a zirconium(0001)/Mo-terminated trimolybdenum silicide (001) stack was studied in ML-r2SCAN+rVV10 (remark: this method failed a lab check), where its work of separation (WoS) equals 4.18 J m⁻².
The O_Co–Co_O double antisite in orthorhombic Co2O3 (Pbcn) (charge: 0) was studied in ML-r²SCAN, where its energy required to interchange two atoms on nearby lattice sites equals 9.45 eV.
P63mc CdS(11-20) on I4mm Pb2ZrTiO6(110) [perovskite (100)] was studied in ML-r2SCAN+rVV10 (remark: this method failed a lab check), where its work of interfacial separation equals 0.78 J m⁻².
Sn21Ge29As32Te18 glass was studied in ML-r²SCAN (remark: a learned potential made the glass), where its dielectric constant κ (static) equals 32.5.
Ca migration by the vacancy mechanism in CaRa4Se5 (Immm) (charge: 2, path: the easiest) was studied in ML-r2SCAN+rVV10 on a learned potential's paths, where its Em equals 1.76 eV.
tetragonal Al2MgY (P4/mmm) was studied in ML-r²SCAN, where its plasma frequency equals 5.12 eV.
Within ML-r²SCAN, the (121) surface of NiAuTe (Pnma) is found to have a γ_surf of 0.45 J m⁻².
Im-3m Nb(111) on I4/mmm Sr2ZnN2(001), fit 2 was studied in ML-r2SCAN+rVV10 with HSE06 band edges (remark: this method failed a lab check), where its n-type barrier height equals 0.33 eV.
Sr3Pt2Bi2 (C2/m) was studied in ML-r2SCAN+rVV10, where its G-modulus equals 20.8 GPa.
TiTeS (P21/c) was studied in ML-GW (G₀W₀@HSE06), where its predicted VBM–CBM gap equals 0.39 eV.
Within ML-r2SCAN+rVV10, the (10-1) surface of Hf3Ag6Hg6Pd4Se15S6 (P-1) is found to have an IP of 5.39 eV.
Within ML-r2SCAN+rVV10, Ge27Si18Sb23Se32 glass (remark: a learned potential made the glass) is found to have a material density of 4.65 g/cc.
Within ML-r²SCAN, orthorhombic CdSe3Zn2(310) surface (Cmc21) is found to have a γ_surf of 0.37 J m⁻².
tetragonal BaPb4Se5(310) surface (I4/m) (from the bulk band edges) was studied in ML-HSE06, where its IP equals 4.61 eV.
triclinic Cd3Ga3Rb3Se4Te9Tl3 (P-1) was studied in ML-r2SCAN+rVV10, where its hole effective mass mp* equals 1.75 mₑ.
Mg on Bi's site in Ba3Ta2Nb4Bi6O27 (Cmc21) (in the growth that favours it most) was studied in ML-r2SCAN with HSE06 band edges (remark: further charges may be stable), where its formation energy ΔEf with the Fermi level at the center of the bandgap equals 1.20 eV.
Within ML-r²SCAN, the (100) surface of Hf2V3Ge4 (P21/c) is found to have a vacuum work function of 4.68 eV.
Within ML-HSE06 + SOC, the AlGaAs (Al content 12.5%)/Al0.25Ga0.75As0.8125Sb0.1875 heterojunction, strained to GaAs (001) (remark: this method failed a lab check) is found to have a conduction band offset ΔEc (positive if lower in Al0.125Ga0.875As) of 0.14 eV.
Within ML-r²SCAN, perovskite-type BDyRh3 is found to have a plasma frequency of 3.61 eV.
Within ML-r²SCAN, a MoIn/hafnium oxide stack (remark: a learned potential made the glass) is found to have a work of separation with slabs frozen at the interface geometry of 0.61 J m⁻².
Within ML-r²SCAN, amorphous Si56B34Cr10 (remark: a learned potential made the glass) is found to have a material density of 4.14 g/cc.
Within ML-r2SCAN with hybrid band edges, Ga2AsP covered by Ho0.6Si0.4O1.7 (remark: a learned potential made the glass; this method failed a lab check; 4f levels left out) is found to have a CBO (Ho0.6Si0.4O1.7 minus Ga2AsP) of 2.20 eV.
tetragonal Ba2OOs2S6Zn (P-421m) was studied in ML-r²SCAN, where its mean linear CTE at 300 K equals 8.9 ppm/K.
Within ML-r2SCAN+rVV10 with HSE06 band edges, Fm-3m cadmium oxide (100) covered by Pm-3m potassium magnesium fluoride (100) is found to have a valence band offset ΔEv (positive if lower in CdO) of -3.51 eV.
orthorhombic Bi2Si2Ti5 (Cmce) was studied in ML-r²SCAN, where its bulk modulus K equals 105 GPa.
Within ML-r²SCAN, orthorhombic K14S30Sc5TlY10 (Ama2) is found to have a G-modulus of 28.3 GPa.
P42/nmc zirconia(100) covered by Pca21 zirconia(210) was studied in ML-r2SCAN+rVV10 with HSE06 band edges, where its valence band offset ΔEv (positive if lower in the substrate) equals 0.16 eV.
Within ML-r2SCAN+rVV10, cubic AgK(311) surface (Fm-3m) is found to have an IP of 3.13 eV.
A Zr(Sm) center in monoclinic C2CsO6Sm (C2/c) was studied in ML-DD-RSH-CAM (remark: further charges may be stable; 4f levels left out), where its donor level (+/0) above Ev equals 6.03 eV.
hexagonal BFMg2N2 (P-6m2) was studied in ML-r2SCAN and r2SCAN+rVV10, where its ε(0) equals 6.8.
the GaAsP (P content 31.25%)/HgZnSe (Hg content 25%) heterojunction, strained to GaAs (001) was studied in ML-HSE06 + SOC (remark: this method failed a lab check), where its conduction band offset ΔEc (positive if lower in GaAs0.6875P0.3125) equals -0.58 eV.
Within ML-HSE06, triclinic CoF6In (P-1) is found to have a predicted VBM–CBM gap of 3.98 eV.